## GaSb0.0625As0.9375/Ga0.375Al0.625As heterojunction on GaAs(110)
ML-HSE06 + spin-orbit coupling results
remark: this method failed a lab check
Ev(GaAs0.9375Sb0.0625) - Ev(Al0.625Ga0.375As): 0.5 eV

## non-crystalline Ge6S24Sb18Se52
an ML model of a learned potential results
dens.: 4.2 g/cm3

## fcc elemental gallium, dilute Ti impurity
ML-DFT-r2SCAN results
ΔH_sol (elemental solute reference): -1.1 eV

## Au3TaS4 in P-43m, Ta vacancy
ML-DFT-HSE06 results
remark: further charges may be stable
E(0/−) - E_VBM: 0.7 eV

## a-ZrO2 covered by crystalline Tc3Cd
ML-DFT-r2SCAN results
remark: a learned potential made the glass; this method failed a lab check
effective work function (EWF): 4.1 eV

## NaP2S6Sm in P21/c, (10-1) slab
ML-r²SCAN+rVV10 results
surface formation energy: 0.4 J m⁻²

## barium magnesium tungstate in Fm-3m, W_Mg, at the chemical potential limit most favorable to the defect
ML-r²SCAN with HSE06 band edges results
remark: further charges may be stable
defect formation energy with EF halfway between the VBM and CBM: -2.4 eV

## As2BaMg5O11 in P21/c
ML-DFT-r2SCAN results
ε_inf: 3.1

## a-HfO2 covered by crystalline Zr3HfN4, interfacial oxygen 4.5 nm⁻²
ML-DFT-r2SCAN results
remark: a learned potential made the glass; this method failed a lab check
effective work function (EWF): 4.1 eV

## a-HfO2 covered by ZnRe
ML-DFT-r2SCAN results
remark: a learned potential made the glass
unrelaxed work of adhesion: 1.2 J m⁻²

## Ag2Au2Pd2Rh in C2/m
ML-DFT-HSE06 results
estimated band gap: 0.0 eV

## AlN(0001) with a Nb3Au2 overlayer
ML-DFT-r2SCAN results
interfacial energy σ: 2.1 J m⁻²

## amorphous Hf76Si24 oxide
ML-r²SCAN+rVV10 results
remark: a learned potential made the glass
Young's modulus (Y): 125 GPa

## non-crystalline H0.36B0.22C0.22N0.2 (ρ = 2.307 g/cm³)
ML-r²SCAN+rVV10 results
remark: a learned potential made the glass
Young's modulus (Y): 246 GPa

## MoRu on amorphous Al2O3 with 7 O/nm² between them
ML-DFT-r2SCAN results
remark: a learned potential made the glass; this method failed a lab check
effective work function (EWF): 5.3 eV

## non-crystalline Si0.72Y0.15Ti0.13OxNy (N/(N+O) = 0.3)
an ML model of a learned potential results
dens.: 3.1 g/cm3

## non-crystalline Al0.64Si0.24Ca0.12OxNy (N/(N+O) = 0.2)
ML-r²SCAN+rVV10 results
remark: a learned potential made the glass
formation energy per atom: -2.8 eV/atom

## carbon diselenide in Cmce, (021) slab
ML-r²SCAN+rVV10 results
VBM depth below vacuum: 6.0 eV

## Si(110) with a ZrRu2 overlayer, with Be segregated at the interface
ML-r²SCAN with HSE06 band edges results
remark: this method failed a lab check
electron barrier height: 0.5 eV

## non-crystalline B42Fe58
ML-DFT-r2SCAN results
remark: a learned potential made the glass
dens.: 6.9 g/cm3

## As2NaO7Y in P21
ML-DFT-r2SCAN results
bulk modulus: 48 GPa

## Bi4O7(010) [P-1] deposited on Al(111) [Fm-3m], coincidence cell 4
ML-r²SCAN+rVV10 results
remark: this method failed a lab check
work of interfacial separation: 2.2 J m⁻²

## SiO2(10-10) [P3221]/Cu3NbS4(110) [P-43m], coincidence cell 3
ML-r²SCAN+rVV10 with HSE06 band edges results
Ev(SiO2) - Ev(Cu3NbS4): -3.1 eV

## Mg3Sc2Zr2 in Cmmm
ML-DFT-r2SCAN results
estimated band gap: 0.0 eV

## GdKO8S2 in P-1
ML-DFT-r2SCAN results
isotropic average of the lattice thermal conductivity tensor at 300 K without isotopic disorder (phonon Boltzmann equation, r2SCAN meta-GGA): 1.3 W m-1 K-1

## β-Al0.5Ga1.5O3/β-Al0.5In0.25Ga1.25O3 on β-Al0.75Ga1.25O3(010)
an ML model of a dielectric-dependent hybrid + spin-orbit coupling results
remark: this method failed a lab check
Ev(β-Al0.5Ga1.5O3) - Ev(β-Al0.5In0.25Ga1.25O3): -0.1 eV

## AgAl9P4Se8 in C2
ML-r²SCAN and r²SCAN+rVV10 results
ε_inf: 6.3

## non-crystalline Al0.53Si0.44Ca0.03OxNy (N/(N+O) = 0.49)
ML-r²SCAN+rVV10 results
remark: a learned potential made the glass
formation energy per atom: -2.1 eV/atom

## amorphous Sb14Si3S61Te22
ML-r²SCAN+D3 results
remark: a learned potential made the glass
estimated band gap (tail states excluded): 1.2 eV

## O4RuZr in I41/a, interstitial Zr (Zr_i) diffusion, ion charge: 4, path: the easiest
ML-r²SCAN on a learned potential's paths results
diffusion barrier: 2.4 eV

## Ge2LaMn2 in I4/mmm
ML-DFT-r2SCAN results
bare plasma frequency ωpl: 1.7 eV

## ML HfSe2/Pd(111) interface
ML-r²SCAN+rVV10 results
rigid work of separation: 1.2 J m⁻²